ML-r²SCAN gives amorphous 33.1TeO2·30.9HfO2·14.3Al2O3·21.7ZrO2 (remark: a learned potential made the glass) a static dielectric constant ε0 of 15.8.